README: all listed values are machine-learned estimates of what the stated method would give and should not be cited as calculations or measurements. Some random noise has been added.

If you need the pair binding energy for neutral defects (positive = bound) for the Zr-Zn pair (Zr_Ge–Zn_i) in Ge, estimated HSE gives 2.5 eV.
When the complex formed by gallium substituting for silicon and the nitrogen interstitial in zincblende Si0.5Ge0.5 (atomically ordered alloy) is treated with estimated HSE, the binding energy (positive if they attract) (between neutral defects) is 0.7 eV.
Note on the TaNi3 (relaxed from COD 1522612)/Si(001) heterointerface hosting an extra niobium atom between lattice sites (remark: an idealized interface): energy of segregation (dopant at the optimal interface site minus dopant in the semiconductor) with estimated r²SCAN is -2.81 eV.
For the segregation energy (best interface site versus semiconductor bulk, negative values favour pile-up) of an interstitial zinc atom located at the Ge(111)/NiSi boundary (remark: an idealized interface), estimated r²SCAN yields -2.2 eV.
We report the estimated HSE complex binding energy (neutral pair from neutral constituents, positive = bound) for a nearest-neighbor Br_{O}–Co_{Hf} pair in monoclinic HfO2 as about 6.08 eV.
We consider the Se vacancy paired with Ba substituting for Zn in cubic ZnSe, for which the estimated HSE binding energy (positive if they attract) (between neutral defects) is 2.1 eV.
In estimated HSE, the binding energy (positive if they attract) (between neutral defects) associated with interstitial Li next to interstitial Ti in zinc-blende AlAs (F-43m) is 0.46 eV.
Property: association energy (neutral defects, positive = bound); system: the complex formed by a Fe interstitial defect and a H interstitial defect (Fe<sub>i</sub>–H<sub>i</sub>) in indium gallium zinc oxide (P2/m, No. 10, an ordered alloy); estimated HSE value: 0.12 eV.
For a substitutional Y dopant neighboring interstitial Mn (Y_{Si}–Mn_{i}) in diamond cubic elemental silicon, we find the estimated HSE pairing energy (positive if bound) for neutral defects to be about 2.2 eV.
Density functional theory with estimated HSE puts the binding energy (cost of moving the two defects far apart, all species neutral) for hydrogen at a site normally held by Se in the first coordination shell of one silicon atom in place of a host Se atom in 1L-WSe2 at 1.0 eV.
Note on the F_i defect in the interfacial region of C49-TiSi2/SiGe(001) (remark: an idealized interface): bulk-to-interface segregation energy with estimated r²SCAN is -1.3 eV.
For Nb(110) bonded to TiO2-terminated BaTiO3(001) with sulfur at 12.6 atoms per nm² in between (remark: not checked against measurements), the relaxed film-substrate work of separation expected from estimated r²SCAN is 0.0 J/m².
Going by estimated HSE, the E_bind (neutral defects, energy released on pairing) for C on O's site next to interstitial Zr in HfO2 (Pca21) should be 5.4 eV.
